To the reader: each result here is what a machine-learned model estimates the named functional would give, not a calculation or measurement. Some random noise has been added.

What does estimated HSE06 give for the interstitial-to-cluster binding energy of one Pd atom in an interstitial position held at a monovacancy with four Al substituted in its first shell in diamond-cubic Ge (Fd-3m) (remark: all defects neutral)? 3.1 eV.
Estimated HSE06 puts the trapping energy (energy released when the neutral cluster binds one more neutral interstitial) for a single Sc interstitial added to the vacancy-dopant cluster N3V in Si at 3.5 eV.
For a dopant-vacancy complex of composition MgAs3V in diamond cubic silicon (No. 227), the estimated HSE06 vacancy-dopant cluster binding energy (amount by which the neutral cluster lies below all its isolated neutral parts) is 7.6 eV.
Property: E_b for neutral defects (energy released on pairing); system: a substitutional Pd impurity at the Ge site paired with a substitutional Li impurity at the Ge site in zincblende SiGe (F-43m, ordered arrangement of the alloy atoms); estimated HSE06 value: 0.85 eV.
Turning to the complex formed by interstitial Pd and vanadium substituting for Si in zinc-blende Si0.5Ge0.5 (F-43m, long-range-ordered alloy), the estimated HSE06 association energy (isolated defects minus complex) for neutral defects amounts to about 1.12 eV.
The estimated HSE06 data give the binding energy of the complex (neutral defects, energy released on pairing) for a complex of Zr in an interstitial position and H in an interstitial position in α-germanium as 2.0 eV.
Going by estimated HSE06, the total binding energy (fully separated minus clustered, neutral charge states throughout) for a vacancy with three Be and one Mg on neighbouring lattice sites in diamond cubic Si (Fd-3m) should be 5.8 eV.
For reference, the estimated HSE06 pairing energy for neutral defects (positive = bound) for a substitutional ruthenium impurity paired with interstitial chlorine (Ru(Si)–Cl(i)) in diamond cubic Si (Fd-3m) is about 0.4 eV.
For an interstitial Nb atom bound to the Sn4V cluster in diamond cubic Si (Fd-3m, #227), the estimated HSE06 interstitial detachment energy (cost of moving the added interstitial far from the cluster, all species neutral) is 1.42 eV.
The estimated HSE06 number for the interstitial trapping energy (energy before capture minus energy after, neutral charge states throughout) of the defect in diamond cubic silicon (Fd-3m) made by adding an extra Li atom between lattice sites to a monovacancy with one Te substituted in its first shell is 1.55 eV.
This section concerns a Cu dopant on a Ge site adjacent to a S interstitial (Cu_Ge–Sᵢ) in zincblende Si₀.₅Ge₀.₅ (#216, an ordered alloy), whose E_bind (> 0 is attractive) for neutral pair from neutral constituents in estimated HSE06 is about 1.55 eV.
If you need the pair binding energy (neutral defects, positive = bound) for a defect pair of substitutional Se and a Zn interstitial defect in Si-I, estimated HSE06 gives 1.4 eV.
